Estimates for ideal, clean interfaces

According to estimated r2SCAN+rVV10, R-3m Pt3Te4(0001) on R-3m Ba3Nb2O8(0001) (remark: this method failed a lab check: work of separation) has a separation work of 0.33 J m-2.
At the estimated r2SCAN+rVV10 level, the cubic C (111)/cubic ZnS (111)A interface shows a separation work of 1.97 J m-2.
At the estimated r2SCAN+rVV10 level, the Pd7Se4 (100)/ScB2 (11-20) interface shows a separation work of 3.74 J m-2.
According to estimated r2SCAN+rVV10, the WSi2 (001)/RbNdS2 (0001) interface (remark: this method failed a lab check: work of separation) has a separation work of 0.27 J m-2.